ML-r2SCAN predicts that HfN on AlSb(001) has a specific interfacial energy of 0.90 J/m2.